Estimates, from a fitted model

Columns: ML-estimated atomic volume [Å³]; ML-estimated characteristic Debye temperature [kelvin]; ML-estimated linear thermal expansion coefficient [10⁻⁶/K]; ML-estimated volume modulus [GPa]
Dy1 Ge1 Ru2 Si1 | 16.8, 328, 10, 150
Cr2 Ge1 O10 P2 | 11.2, 596, 7.8, 90
C1 Cl7 O3 Sc1 Sr3 (Cmcm, orthorhombic) | 22, 252, 21, 34
In$_{0.6}$C$_{0.4}$N | 14.0, 313, 11, 90
Ba3 K12 Ni6 O19 P8 | 18.6, 309, 24, 39
C1 Gd1 N1 Na7 O8 S2 | 14.5, 358, 24, 46
C6Cl3InO3S3Ti18 | 13.2, 541, 11, 160
Co1 Eu1 Sn1 | 22, 224, 15, 65
Cd2 Li2 O13 V4 | 12.9, 376, 10, 64
Ba2ScC2O6F3 | 13.6, 357, 15, 61
As1 Os1 V1 | 15.5, 301, 7.1, 180
LaSb2BRh2 | 19.1, 273, 11, 130
Hf1 I3 Rb1 | 38, 121, 27, 17
Fe3 Te4 | 21, 191, 23, 32
Cd1 H4 I3 N1 | 23, 131, 28, 12
Cd1 F6 Ni1 Rb2 (R-3m, rhombohedral) | 15.4, 332, 18, 64